Machine-learning estimates, not calculations

{"formula": "4H-CSi", "case": "Na substitutional on C adjacent to an As substitutional on Si", "xc": "ML-HSE06", "association energy for neutral defects (positive means attraction) [eV]": 3.26}
{"formula": "zinc-blende AsGa", "sg": "#216", "case": "Si substitutional on Ga adjacent to a Se substitutional on As", "xc": "ML-predicted HSE06", "association energy for EF at midgap (positive means attraction) [eV]": -0.57}
{"formula": "wurtzite GaN", "sg": "#186", "case": "Hf substitutional on Ga adjacent to a Ca substitutional on Ga", "xc": "ML-HSE06", "association energy for EF at midgap (positive means attraction) [eV]": 0.57}
{"formula": "monoclinic HfO2", "sg": "#14", "case": "N in an interstitial position adjacent to Cu in an interstitial position", "xc": "ML-predicted HSE06", "remark": "shallow levels aren't counted", "(0/2-) CTL above the VBM [eV]": 3.47}